Neural-network predictions for known or invented materials

ML-r²SCAN predicts that Pt3Te4 on Si(111), with segregated Te has an interface energy of 0.07 J/m².

ML-r²SCAN gives PdTe deposited on ZnO(10-10) an interface energy of 1.09 J/m².

ML-r²SCAN predicts that YIr2 deposited on β-Ga2O3(-201) has an interface energy of -1.45 J/m².

ML-r²SCAN gives TiNi on AlAs(110) an interface energy of 0.51 J/m².

ML-r²SCAN predicts that Y3Ge5 deposited on GaP(001) has an interface energy of -0.07 J/m².

ML-r²SCAN gives La5Si3 on 3C-SiC(110) an interface energy of 1.71 J/m².

ML-r²SCAN gives TaCr2 deposited on AlGaN2(10-10) an interface energy of 1.61 J/m².

ML-r²SCAN predicts that YIr deposited on GaN(000-1) has an interface energy of 0.97 J/m².

ML-r²SCAN gives Y deposited on O-terminated diamond(110) an interface energy of -5.14 J/m².

ML-r²SCAN predicts that MgCu2 deposited on O-terminated diamond(001) has an interface energy of -3.71 J/m².

ML-r²SCAN predicts that AuCu deposited on ZnTe(001) has an interface energy of 0.81 J/m².

ML-r²SCAN gives TiSb2 on diamond(110) an interface energy of 3.70 J/m².